Rough figures, taken from calculations and perturbed at random

approximate HSE06 gives an extra, interstitial O atom beside W on the Hf site in monoclinic HfO2 (remark: W_Hf–O_i(-2) is lower with its parts further apart) a pair binding energy (W_Hf(0) + O_i(-2) → W_Hf–O_i(-2)) of -0.27 eV.
approximate HSE06 predicts that the Si_Ga-Te_As pair in zinc-blende GaAs has a reaction energy gain for Si_Ga(+1) + Te_As(+1) + 2 e⁻ → Si_Ga–Te_As(0) of -0.23 eV.
approximate HSE06 predicts that a vacant O site with an empty In lattice site as its nearest neighbour in bixbyite In2O3 [Ia-3] (remark: the host may rearrange around v_In–v_O(+2)) has a +2/-1 level below the conduction band minimum of 0.98 eV.
approximate HSE06 predicts that the P_Si-N_i complex in 4H-SiC [P63mc] (remark: N_i can rearrange into a lower defect) has a E_B (neutral) of 1.84 eV.
approximate HSE06 predicts that Fe replacing a Ga atom next to a S atom occupying an O site in beta-Ga2O3 [C2/m] has a binding energy of the 0 complex of -0.27 eV.
approximate HSE06 predicts that a complex of Sn in place of one Ge atom and a Sn atom occupying a Ge site in diamond-cubic Ge [Fd-3m] has a binding energy (positive if they attract) (Fermi level at the conduction band's bottom) of 0.02 eV.
approximate HSE06 gives the O monovacancy and a vacancy left by a missing Hf atom side by side in hafnon (HfSiO4) (remark: the host may rearrange around v_Hf–v_O(+2)) a +2/0 level relative to the VBM of 0.52 eV.
approximate HSE06 gives a vacant Mo site immediately neighbouring Ta at a site normally held by Mo in molybdenite (MoS2) [P63/mmc] an energy gain upon Ta_Mo(-1) + v_Mo(0) → Ta_Mo–v_Mo(-1) of 0.75 eV.